README: all listed values are machine-learned estimates of what the stated method would give and should not be cited as calculations or measurements. Some random noise has been added.

If you need the minimum segregation energy (interface minus semiconductor interior, at the most favourable site) for the Nb interstitial at the interface that Ge(110) forms with EuSi2 (ThSi2 type) (remark: an idealized interface), estimated r2SCAN gives -4.1 eV.
What does estimated r2SCAN give for the interfacial dopant segregation energy of one C atom in an interstitial position at the interface that Ge(111) forms with Ca5Si3 (remark: an idealized interface)? -1.63 eV.
Question: For an interstitial Pd atom at the interface of Si(110) with an overlayer of Ta2B (remark: an idealized interface), what is the bulk-to-interface transfer energy (dopant energy at the best interface site minus that in the semiconductor) in estimated r2SCAN? Answer: -1.4 eV.
According to estimated r2SCAN, the interfacial segregation energy for the Al interstitial located at the Ge(111)/PtGe2 boundary (remark: an idealized interface) equals -2.2 eV.
The predicted segregation energy for the Zr_i defect at the interface of Si(001) with an overlayer of Bi (remark: an idealized interface), using estimated r2SCAN, is -1.08 eV.
Note on the S_i defect where Sn meets Si(110) (remark: an idealized interface): segregation energy per dopant atom with estimated r2SCAN is about -2.1 eV.
Estimated r2SCAN interfacial segregation energy (energy at the preferred interface site, taking the semiconductor interior as zero) for Fe at an interstitial site at the interface of Ge(110) with an overlayer of Li (remark: an idealized interface): -1.12 eV.
The estimated r2SCAN functional places the interface segregation energy for a single C interstitial at the junction of Mg and Ge(001) (remark: an idealized interface) at about -2.2 eV.
The estimated r2SCAN prediction for the dopant segregation energy of the Cr3Si/SiGe(001) heterointerface hosting a substitutional Se atom (remark: an idealized interface) is -1.7 eV.
Modelling a single As atom replacing Si where YGa meets Si(111) (remark: an idealized interface) with estimated r2SCAN, one finds that the best-site segregation energy (interface minus semiconductor interior) is -2.2 eV.
The estimated r2SCAN dopant segregation energy (best interface site relative to the semiconductor interior, negative if the interface is preferred) for a single Mo interstitial at the plane of contact between Ni3Si and Ge(110) (remark: an idealized interface) is about -2.7 eV.
Entry for an interstitial Mn atom at the buried interface of TaCr2-covered Ge(001) (remark: an idealized interface): estimated r2SCAN segregation energy = -2.45 eV.
The estimated r2SCAN prediction for the dopant segregation energy (positive if the dopant prefers the semiconductor interior to every interface site) of an extra Fe atom between lattice sites where amorphous Hf2La2O7 meets Si(001) (remark: an idealized interface; a learned potential made the glass) is -0.2 eV.
The estimated r2SCAN functional places the interface segregation energy (lowest-energy interface site minus semiconductor bulk site) for Cr at an interstitial site at the junction of CaSi and Si(110) (remark: an idealized interface) at about -0.6 eV.
The entry for an extra O atom between lattice sites located at the Si(001)/amorphous Al0.6Si0.4O1.7 boundary (remark: an idealized interface; a learned potential made the glass) records the estimated r2SCAN best-site segregation energy as -0.43 eV.
Applied to one S atom in an interstitial position located at the Ge(111)/Mo3Si boundary (remark: an idealized interface), estimated r2SCAN gives the best-site segregation energy as -1.8 eV.
